# Predictions of a model fitted to DFT for known or invented materials (not simulated directly)

* yttrium dicarbide/indium phosphide (001): ML-r2SCAN with HSE06 band edges (remark: this method failed a lab check) p-type SBH 1.25 eV
* PtZn/β-Ga2O3(100): ML-r2SCAN with HSE06 band edges (remark: this method failed a lab check) p-type SBH 3.67 eV